Machine-learning estimates, not calculations

Within ML-estimated r²SCAN+rVV10, Fm$\bar{3}$m TbTe(100) covered by I4/mmm NbGa$_3$(001) is found to have a work of separation of 1.6 J/m2.
Within ML-estimated r²SCAN+rVV10, Pm$\bar{3}$m Ti$_3$AlN(100) covered by Fm$\bar{3}$m Pd(100) is found to have a work of separation of 4.6 J/m2.